Machine-learning estimates, not calculations

With estimated r²SCAN+rVV10, we obtain for P-3m1 AgScSe2(10-10)/P-1 HfZrO4(101) [baddeleyite (-101)] a work of separation of 1.43 J/m².

Calculations on P-3m1 Ag2F(10-10)/C2/c SrGa4O7(100) with estimated r²SCAN+rVV10 (remark: this method failed a lab check: work of separation) yield a work of separation of 1.41 J/m².

Calculations on Cmcm BaPd(010) on P63/mmc V2AlC(0001) with estimated r²SCAN+rVV10 yield a work of separation of 1.69 J/m².

With estimated r²SCAN+rVV10, we obtain for a Pt(111)/Li2O(110) stack (remark: this method failed a lab check: a work of adhesion's change between two substrates) a work of separation of 1.39 J/m².